Machine-learning estimates for real and hypothetical materials (not first-principles results).

Crystal & Method & Remark & Conduction band offset (barrier for electrons) [eV] \\
\hline
V$_2$O$_5$/4H-SiC stack & ML-r2SCAN with hybrid band edges & a learned potential made the glass; this method failed a lab check & -0.14 \\
SiO$_{1.22}$N$_{0.52}$/GaN stack & ML-r2SCAN with hybrid band edges & a learned potential made the glass; this method failed a lab check & 3.37 \\
Dy$_2$O$_3$/1L-WSe$_2$ stack & ML-r2SCAN with hybrid band edges & a learned potential made the glass; this method failed a lab check; 4f levels left out & 2.51 \\
TiO$_{1.71}$N$_{0.19}$/InAs stack & ML-r2SCAN with hybrid band edges & a learned potential made the glass; this method failed a lab check & 1.76 \\
Al$_{0.9}$La$_{0.1}$O$_{1.5}$/InGaP$_2$ stack & ML-r2SCAN with hybrid band edges & a learned potential made the glass; this method failed a lab check & 2.37 \\
Zr$_{0.6}$Nb$_{0.4}$Se$_{2.2}$/GaN stack & ML-r2SCAN with hybrid band edges & a learned potential made the glass; this method failed a lab check & 0.70 \\
Hf$_{0.6}$Ti$_{0.4}$O$_2$/GaN stack & ML-r2SCAN with hybrid band edges & a learned potential made the glass; this method failed a lab check & 1.13 \\
Au$_2$Si$_2$O$_7$/1L-MoS$_2$ stack & ML-r2SCAN with hybrid band edges & a learned potential made the glass; this method failed a lab check & 1.05 \\
Y$_{0.8}$Zr$_{0.2}$O$_{1.6}$/InP stack & ML-r2SCAN with hybrid band edges & a learned potential made the glass; this method failed a lab check & 2.42 \\
amorphous Ga0.9Ti0.1O1.13N0.28 on GaN & ML-r2SCAN with hybrid band edges & a learned potential made the glass; this method failed a lab check & 0.38 \\
Si$_3$N$_4$/GaN stack & ML-r2SCAN with hybrid band edges & a learned potential made the glass; this method failed a lab check & 1.95 \\
Al$_{0.8}$Ca$_{0.2}$O$_{1.4}$/1L-WS$_2$ stack & ML-r2SCAN with hybrid band edges & a learned potential made the glass; this method failed a lab check & 2.40 \\